Estimates, from a fitted model

For each compound: ML-estimated room-temperature thermal conductivity [W/(m K)]; ML-estimated volume per atom [Å³]; ML-estimated Debye temperature θ_D [kelvins]; ML-estimated elastic modulus E [GPa]; ML-estimated highest Γ-point phonon frequency [cm⁻¹]
Li2ZrWO6, 3.40, 10.68, 500, 177, 883
Zn0.87Ba0.13Se, 1.47, 23.9, 250, 67, 242
GaGeTe3, 1.04, 29.8, 180, 41.0, 300
PdBr, 8.1, 22.7, 160, 30.9, 239
Mg3Bi1.98Te0.02 [P-3m1], 1.27, 27.8, 170, 35.2, 235
YAgSe2, 1.00, 24.8, 210, 62, 198
PdCl [F-43m], 9.4, 20.5, 170, 31.1, 291
SrB4S7, 2.71, 16.73, 430, 91, 780
TlCl3, 0.77, 28.7, 120, 16.0, 330
Pb0.9Ba0.1F2, 0.84, 17.37, 210, 56, 321
YbCo3 [Pm-3m], 18.9, 14.19, 260, 114, 257
Br2O3, 2.10, 17.89, 190, 26.7, 773
ScRh0.03Ni0.97P, 5.7, 14.03, 520, 226, 375
CoAlO3, 11.4, 8.56, 740, 356, 743
CaBa2N2 [P-3m1], 1.42, 23.7, 220, 51, 468
BeSnP2, 19.3, 19.68, 440, 125, 592
Cs3Bi1.8Sb0.2I6Cl3, 0.207, 42.2, 120, 17.4, 225
CeMn4Sb12, 1.71, 24.2, 250, 96, 207
Zn0.8Mg0.2Se, 4.39, 23.4, 270, 67, 307
Mn0.65Zn0.35O, 4.46, 11.18, 490, 144, 472
KTlO2, 3.19, 15.71, 290, 92, 437
Mn3Al2Te6, 2.07, 29.7, 170, 37.1, 316
GeSb2Zn, 7.4, 28.1, 260, 72, 237
Ca3P6O6N8, 5.7, 11.32, 590, 147, 1240